However they are worded, all statements below give machine-learned estimates of the named method's results, not calculations or measurements. Some random noise has been added.

Turning to a Nb interstitial defect next to a substitutional C impurity at the Ti site in anatase TiO2, the ML-estimated HSE06 association energy (positive = bound) for neutral defects amounts to 2.1 eV.
For a vacancy of O next to interstitial Co in rhombohedral LaAlO3 (R-3c), the ML-estimated HSE06 binding energy (positive if they attract) (between neutral defects) is about 2.20 eV.
In the case of the Ni_Zn-Mnᵢ associate in cubic TeZn, the pairing energy (neutral defects, energy cost of separating the pair) from ML-estimated HSE06 is 1.85 eV.
Modelling F on O's site next to interstitial Ta in β-Ga2O3 (C2/m) with ML-estimated HSE06, one finds that the binding energy of the complex (neutral pair from neutral constituents, energy cost of separating the pair) is about -1.2 eV.
The table lists the ML-estimated HSE06 binding energy E$_b$ (positive if bound) for neutral pair from neutral constituents for P incorporated on the C sublattice neighboring Y incorporated on the Si sublattice in 4H-carborundum (P6$_3$mc) as 2.5 eV.
When a gold–carbon defect pair (Au$_{Sn}$–C$_{Sn}$) in α-tin(II) oxide is treated with ML-estimated HSE06, the pair binding energy for neutral defects (positive means attraction) is 0.00 eV.
With the ML-estimated HSE06 functional, the E_b (neutral pair from neutral constituents, isolated defects minus complex) for As on O's site next to Sr on Y's site in cubic Y2O3 (Ia-3) works out to 1.2 eV.
The ML-estimated HSE06 functional places the pairing energy (neutral defects, positive = bound) for a Cl–Bi defect pair (Clᵢ–Bi(Te)) in zinc-blende CdTe (F4̄3m) at about 1.09 eV.
Estimated binding energy for neutral defects (energy cost of separating the pair) for a nearest-neighbor Na_i–B_i pair in InP (indium monophosphide) (ML-estimated HSE06): about 1.6 eV.
Q: What is the ML-estimated HSE06 binding energy (positive if they attract) (between neutral defects) for Au on Sc's site next to Se on O's site in cubic Sc2O3 (Ia-3)? A: 1.57 eV.
If you need the E$_{bind}$ (positive if bound) for neutral defects for the Zn$_\text{i}$–F$_\text{i}$ complex in C-type scandium oxide, ML-estimated HSE06 gives 4.6 eV.
As for the molybdenum–phosphorus complex (Mo_{Sn}–P_{Sn}) in tetragonal stannous oxide, the E_b (positive = bound) for neutral pair from neutral constituents with ML-estimated HSE06 comes out at 0.69 eV.
The entry for the P_O–Te_O center in beta-gallium oxide records the ML-estimated HSE06 E_bind for neutral defects (positive means attraction) as -0.1 eV.
With exchange and correlation described by ML-estimated HSE06, the binding energy for neutral defects (energy cost of separating the pair) for the (Ta(i) + Al(i)) complex in GaAs (gallium(III) arsenide) is 0.7 eV.
With ML-estimated HSE06, the E_bind (neutral defects, energy cost of separating the pair) for Zr on Ga's site next to interstitial Cr in zinc-blende GaSb (F-43m) is about 1.0 eV.
The binding energy (positive if they attract) (between neutral defects) obtained with ML-estimated HSE06 for the Ti–W complex (Ti_i–W_i) in rutile TiO2 is -0.8 eV.
The ML-estimated HSE06 functional places the binding energy (neutral defects, energy released on pairing) for the Hfᵢ–Ta_{Si} center in zircon-type hafnium silicate at 0.6 eV.
